Estimates for ideal, clean interfaces

Q: What does estimated r2SCAN+rVV10 give for P-3m1 CaCd2As2 (0001) on R3m MoS2 (0001)?
A: The work of interfacial separation is 0.48 J m⁻².

Task: estimate the estimated r2SCAN+rVV10 result for P4/mmm PdHg (101) on R-3m RbTbSe2 (10-14) (remark: this method failed a lab check: work of separation).
Answer: work of interfacial separation 0.7 J m⁻²